A dilute Si impurity in Hf (P6_3/mmc, #194) was studied in ML-r2SCAN, where its heat of solution from its element equals -0.59 eV.
the interface of SrSnO3 with NaNbxSb1−xO3 (x = 0.5) grown on SrSn0.75Ti0.25O3(001) was studied in an ML model of a dielectric-dependent hybrid + spin-orbit coupling (remark: this method failed a lab check), where its electron barrier from the first layer into the second equals 0.11 eV.
Within ML-r2SCAN, Zn3AgIr8Ru4 (P4mm) is found to have a plasma frequency of 4.64 eV.
the hafnium zinc boride Hf5ZnB8 (P-6m2, #187) was studied in ML-PBEsol, where its phonon-limited resistivity at 300 K equals 15.7 μΩ cm.
Within ML-r2SCAN+rVV10, C14H12O4S (Cc, #9) is found to have a bulk modulus of 12.6 GPa.
A (10-1) slab of monoclinic Ni4B3 was studied in ML-r2SCAN, where its work function equals 5.02 eV.
the TiCu2Al/β-Ga2O3(010) interface was studied in ML-r2SCAN, where its interface energy equals -0.22 J/m².
O on N's site in SrSi6N8 (Imm2) (in the growth that favours it most) was studied in ML-r2SCAN with HSE06 band edges (remark: further charges may be stable), where its formation energy with Fermi level in mid gap equals 0.05 eV.
the ZrSi/GaN(000-1) interface was studied in ML-r2SCAN with HSE06 band edges (remark: this method failed a lab check), where its electron barrier equals 0.42 eV.
amorphous C50Lu37N13 at 2.708 g/cm³ was studied in ML-r2SCAN+rVV10 (remark: a learned potential made the glass), where its Young's modulus equals 198 GPa.
Within ML-r2SCAN with HSE06 band edges, Si on P's site in CaIn2P2 (P63/mmc) (remark: further charges may be stable) is found to have a transition level above valence band (0/-1) of 0.00 eV.
Within ML-PBEsol+U, the indium ruthenium oxide In2RuO6 (C2, #5) is found to have a static dielectric constant of 27.5.
Within ML-r2SCAN+rVV10, the calcium copper arsenide Ca2CuAs2 (C2/m, #12) is found to have a shear modulus of 38.7 GPa.
Within ML-r2SCAN, a (0001) slab of V4N3S2 (P-3m1, #164) is found to have a work function of 5.54 eV.
Within ML-r2SCAN, the (100) surface of Mg2VN3 (Cmc21) is found to have an adsorption energy of H by r2SCAN of -0.37 eV.
Within ML-r2SCAN with HSE06 band edges, the Pd_Y defect in strontium yttrium oxide SrY2O4 (Fd-3m, #227) (remark: further charges may be stable) is found to have a transition level above valence band (0/-1) of 2.42 eV.